A fitted model's guesses for possibly hypothetical materials (not calculations)

According to ML-r2SCAN+U+rVV10, trigonal Sr₇MnO₆(AsO₄)₂ [P3, No. 143] has a K_0 of 77 GPa.
According to ML-DFT-r2SCAN, the (010) surface of orthorhombic CaFe₂In₃ [Cmcm, No. 63] has a N adsorption energy (r2SCAN) of -0.69 eV.